Estimates only: a machine-learned model predicted what each named method would give, and no value below is a calculation or measurement. Some random noise has been added.

Note on the W adatom with an extra B atom on the monolayer as its nearest neighbour in monolayer WS2: pair binding energy (neutral charge states, negative if unbound) with ML-HSE06 is 2.97 eV.
Question: For the nearest-neighbour configuration of H substituting for O and As occupying one Al site in θ-Al2O3, what is the binding energy (neutral pair relative to its separate neutral parts, positive if bound) in ML-HSE06? Answer: about 4.10 eV.
Estimated defect binding energy (pair and separate parts all uncharged, positive means bound) for a complex of one Ag atom in an interstitial position and one Mo atom in place of a host Hf atom at nearest-neighbour separation in polar orthorhombic HfO2 (ML-HSE06): 4.4 eV.
Based on ML-HSE06, the pair binding energy (neutral charge states, negative if unbound) for a defect pair in Al2O3 (C2/m) with a single Ni interstitial next to Si on the Al sublattice is estimated at 0.7 eV.
For the nearest-neighbour configuration of a single H atom replacing Se and an extra Ti atom on the monolayer in monolayer MoSe2 (remark: all defects neutral), the pairwise binding energy expected from ML-HSE06 is 2.4 eV.
Question: For the P-on-As substitution and the Bi_Al substitutional defect on neighbouring sites in AlAs (remark: all defects neutral), what is the defect-pair binding energy in ML-HSE06? Answer: 0.6 eV.
In this work, the pair binding energy (neutral charge states, negative if unbound) for SrTiO3 in which a vacancy on the Sr sublattice has captured an extra Cr atom between lattice sites at the ML-HSE06 level is 5.8 eV.
